Approximate values from a learned model for possibly hypothetical materials:

| Formula | Symmetry | Method | Reflectivity (450 nm) [%] |
|---|---|---|---|
| CaAlSn5 | R3m | ML-r2SCAN | 66 |